Estimates for ideal, clean interfaces

Calculations on MgTe (101̄0) on top of Tm₂O₂S (011̄1) with estimated r2SCAN+rVV10 yield a W_sep of 0.64 J m⁻². Calculations on CaP (101̄0) on top of ZnSiAs₂ (110) with estimated r2SCAN+rVV10 yield a W_sep of 1.23 J m⁻². Calculations on ZrB₁₂ (111) on top of RbLaSe₂ (0001) with estimated r2SCAN+rVV10 (remark: this method failed a lab check: work of separation) yield a W_sep of 0.5 J m⁻². Calculations on P-3m1 Sm2O2S(01-11) on Pmc21 AlGaN2(100) [wurtzite (11-20)] with estimated r2SCAN+rVV10 yield a W_sep of 1.6 J m⁻². With estimated r2SCAN+rVV10, we obtain for Pnma NiSi(011) on R-3m RbTmS2(10-11) (remark: this method failed a lab check: work of separation) a W_sep of 1.01 J m⁻². With estimated r2SCAN+rVV10, we obtain for P63/mmc TlInS2(0001) on R-3m MgAl2Se4(0001) a W_sep of 0.17 J m⁻². Calculations on the interface between V (110) and AlPO₄ (101̄2) with estimated r2SCAN+rVV10 (remark: this method failed a lab check: a work of adhesion's change between two substrates) yield a W_sep of 1.95 J m⁻². With estimated r2SCAN+rVV10, we obtain for CaPtF₆ (011̄2) on top of Mg₂NF (101) a W_sep of 1.05 J m⁻².